Machine-learning estimates, not calculations

Formula, Functional, Work of separation [J/m²]
film of Rb2HgO2(001) on AgLaOS(102), ML-estimated r²SCAN+rVV10, 0.5
film of Ni3Sn4(001) on V3Si(100), ML-estimated r²SCAN+rVV10, 3
I4/mcm Ba3SiO5(001) on Cmc21 K2S3(010), ML-estimated r²SCAN+rVV10, 1